# Values estimated by a neural network for possibly hypothetical materials

We ran an ML model of the study of a defect (r2SCAN, against HSE06's band edges) on the point defect Sn_Se in Bi4 O4 Se3 [Amm2, no. 38] (remark: further charges may be stable) and found that its defect's formation energy in mid-gap, under the growth that favours it is 4.16 eV.
When Sc on Cu's site in CuSbS3 [R-3] (in the growth that favours it most) is calculated with ML-r2SCAN+rVV10 with HSE06 band edges (remark: further charges may be stable), the formation energy with Fermi level in mid gap is 0.36 eV.
When the point defect Sb_S in O2 S1 Se1 Sr2 Zn2 [P3m1, no. 156] (in the growth limit that most favours this defect) is calculated with ML-r2SCAN with HSE06 band edges (remark: further charges may be stable), the formation energy with Fermi level in mid gap is 1.30 eV.
When the point defect Si_Al in Al4 Se7 Sn1 [Pc, no. 7] (in the growth limit that most favours this defect) is calculated with ML-r2SCAN+rVV10 with HSE06 band edges (remark: further charges may be stable), the formation energy with Fermi level in mid gap is 0.72 eV.
When the point defect V_O in barium orthogermanate [Fddd, no. 70] (in the growth limit that most favours this defect) is calculated with ML-r2SCAN with HSE06 band edges (remark: further charges may be stable), the formation energy with Fermi level in mid gap is 0.65 eV.
We ran ML-r2SCAN with HSE06 band edges on the point defect F_S in Cd3 Mn1 S4 [P-43m, no. 215] (in the growth limit that most favours this defect) (remark: further charges may be stable) and found that its formation energy with Fermi level in mid gap is 0.74 eV.
We ran ML-r2SCAN with HSE06 band edges on the point defect V_Nd in Mo2 Nd1 O8 Tl1 [Pbcn, no. 60] (in the growth limit that most favours this defect) (remark: further charges may be stable) and found that its formation energy with Fermi level in mid gap is 3.22 eV.
When interstitial Cd in Ca4Bi2O [I4/mmm] is calculated with an ML model of the study of a defect (r2SCAN+rVV10, against HSE06's band edges) (remark: further charges may be stable), the defect's formation energy in mid-gap, under the growth that favours it is 1.84 eV.
When the point defect H_i in dolomite-type SrMg(CO3)2 is calculated with an ML model of the study of a defect (r2SCAN+rVV10, against HSE06's band edges) (remark: further charges may be stable), the defect's formation energy in mid-gap, under the growth that favours it is 1.92 eV.
When the point defect Mg_Ga in Ga7 In1 Se11 [P1, no. 1] is calculated with an ML model of the study of a defect (r2SCAN+rVV10, against HSE06's band edges, with one trapped carrier's self-interaction removed) (remark: further charges may be stable), the defect's formation energy in mid-gap, under the growth that favours it is 0.45 eV.
We ran an ML model of the study of a defect (r2SCAN, against HSE06's band edges) on interstitial B in Bi3Ga5O12 [Ia-3d] (remark: further charges may be stable) and found that its defect's formation energy in mid-gap, under the growth that favours it is 3.56 eV.
When interstitial F in CaZrSi2O7 [C2] (in the growth that favours it most) is calculated with ML-r2SCAN with HSE06 band edges (remark: further charges may be stable), the formation energy with Fermi level in mid gap is 0.84 eV.